Surrogate-model predictions

{"formula": "3C-SiC", "case": "Ge-on-Si substitution with the Be_Si substitutional defect as its nearest neighbour", "xc": "ML-estimated HSE06", "remark": "shallow levels aren't counted", "transition level above valence band (-1/-2) [eV]": 1.29}
{"formula": "gallium monoarsenide", "case": "indium substituting for gallium neighboring a vanadium interstitial", "xc": "ML-estimated DFT-HSE06", "pair binding energy (neutral defects, isolated defects minus complex) [eV]": 0.09}
{"formula": "B1 MgO", "case": "P-on-O substitution and the H_i defect side by side", "xc": "estimated HSE06", "reaction energy gain for P_O(+1) + H_i(+1) → P_O–H_i(+2) [eV]": 0.26}
{"formula": "diamond-cubic Ge", "case": "Ge monovacancy next to Cl occupying one Ge site", "xc": "ML-HSE06", "remark": "shallow levels aren't counted", "+1/0 level, VBM-referenced [eV]": 0.13}
{"formula": "zinc-blende ZnS", "case": "Re at a site normally held by Zn in the first coordination shell of the As-on-S substitution", "xc": "ML-predicted HSE06", "remark": "shallow levels aren't counted", "(+1/0) level measured from the valence band maximum [eV]": 1.17}
{"formula": "sapphire (Al2O3)", "case": "C interstitial beside Mg in place of one Al atom", "xc": "ML-HSE06", "binding energy (positive if they attract) (Fermi level at the valence band's top) [eV]": 1.34}
{"formula": "HfSiO4", "sg": "I41/amd", "case": "Fe on Hf's site next to Ti on Hf's site", "xc": "ML-HSE06", "pair binding energy at total charge -3 [eV]": -0.47}
{"formula": "β-Ga2O3", "case": "extra F atom between lattice sites in the first coordination shell of substitutional Mg on the Ga site", "xc": "estimated HSE06", "equilibrium binding energy at the host's own trapped hole's level [eV]": 0.71}